Machine-learning estimates, not calculations

Task: estimate the surrogate HSE06 result for the (Ti_Ga + Zr_Ga) complex in CuAu-I ordered InGaAs2 (space group P-4m2) (ordered alloy structure).
Answer: binding energy of the complex for EF at the VBM (positive if bound) -0.22 eV